These notes report only estimates from a machine-learned model of what the named methods would give, not calculations or measurements. Some random noise has been added.

For a system consisting of the Sr$_{Si}$–V$_{Ge}$ complex in zinc-blende SiGe (F-43m, atomically ordered alloy), the surrogate HSE06 complex binding energy for neutral defects (positive if bound) is about 2.8 eV.
For the interstitial trapping energy (energy before capture minus energy after, neutral charge states throughout) of interstitial Ag attached to a dopant-vacancy complex of composition Bi2V in Si, surrogate HSE06 yields about 2.94 eV.
The surrogate HSE06 result for the binding energy of the complex for neutral pair from neutral constituents (positive if bound) of the chromium interstitial neighboring an oxygen dopant on a nitrogen site (Cr$_{i}$–O$_{N}$) in β-Si$_{3}$N$_{4}$ is 0.7 eV.
With the surrogate HSE06 functional, the binding energy (neutral pair from neutral constituents, positive means attraction) for the Re-Na pair ($\mathrm{Re_{B}}$–$\mathrm{Na_{i}}$) in zinc-blende BAs works out to 2.29 eV.
Modelling a substitutional carbon dopant paired with a cobalt interstitial defect in Si-I with surrogate HSE06, one finds that the binding energy E_b (energy cost of separating the pair) for neutral pair from neutral constituents is 0.8 eV.
The surrogate HSE06 value of the cumulative binding energy for the Be3InV cluster in elemental silicon (Si) (remark: all defects neutral) is about 5.93 eV.
Using surrogate HSE06, we find that the pairing energy for neutral pair from neutral constituents (positive means attraction) for Cr_Al–Nb_i in θ-Al2O3 (No. 12) is 4.13 eV.
